Estimates, from a fitted model

Columns: ML-estimated bandgap [eV]; ML-estimated coefficient of thermal conductivity [W/(m K)]; ML-estimated linear thermal expansion coefficient [10⁻⁶/K]; ML-estimated Debye temperature θ_D [K]
K4(ZrTe5)3: 0.89 1.4 23.0 160
CsSmNiSe3 (Cmcm): 0.93 0.9 20.5 170
Ba2YInS5: 2.98 1.0 11.9 260
NaBiMo2O8: 2.95 1.4 14.5 300
Ce3Ag0.81SnS2.1As4.9: 0.72 1.1 13.5 260
TlIn2As2P9O30: 4.88 2.0 12.5 400
Ba0.5Sr1.5CaMoO6: 2.76 1.9 11.3 420
Na2ZnSiSe4: 3.00 0.9 24.0 220
PrPtCl2 (P4/nmm): 1.76 9 18.7 200
K3Nb2GeO11: 3.64 1.3 25.9 340
Pr2GeO5: 4.95 2.8 8.0 380
Ba4Ga4.99In0.01CuSe12: 1.79 0.69 13.2 210
WS1.6Se0.4: 1.99 55 7.4 250
YAsO3: 3.91 3.1 12.6 380
K0.94Rb0.06Cl: 8.31 3.9 38.8 220
CsScTe2: 1.78 1.2 19.4 180